# A fitted model's guesses for possibly hypothetical materials

We ran ML-r2SCAN+rVV10 shifted to the HSE06 gap on Mg5CdS6 (P31m) and found that its predicted blueshift of the absorption onset from the bandgap is 0.057 eV.